Estimates for ideal, clean interfaces

surrogate r²SCAN+rVV10 predicts that Pm-3m PrHg(110) grown on Pnma NdGaO₃(110) (remark: this method failed a lab check: work of separation) has a work of separation of 1.8 J/m².
surrogate r²SCAN+rVV10 predicts that Pm-3m NdHg(110) on Pnma Nb2C(201) has a work of separation of 2.7 J/m².
surrogate r²SCAN+rVV10 gives Pca2₁ ZrO₂(100) grown on I-43d Bi₄Ge₃O₁₂(110) a work of separation of 1.3 J/m².
surrogate r²SCAN+rVV10 predicts that Fm-3m CoSi₂(111) grown on P6₃/mmc Li₃P(0001) (remark: this method failed a lab check: work of separation) has a work of separation of 0.9 J/m².